Estimates for ideal, clean interfaces

## Ti$_8$C$_5$(01$\bar{1}$5)/LaPd$_3$(111)
ML-predicted r2SCAN+rVV10 results
ideal work of separation: 3.3 J/m2

## Cu$_3$Al(100)/SrCO$_3$(001)
ML-predicted r2SCAN+rVV10 results
remark: this method failed a lab check: work of separation
ideal work of separation: 0.5 J/m2